# Properties predicted by machine learning for possibly hypothetical materials

[ML-DFT-r2SCAN] Cu1 F6 Hg2 [P2/m, monoclinic]: cohesive energy of the solid = 2.83 eV atom⁻¹
[ML-r2SCAN shifted to the HSE06 gap] sodium niobate (NaNbO3) [R-3, rhombohedral]: constringence = 30.6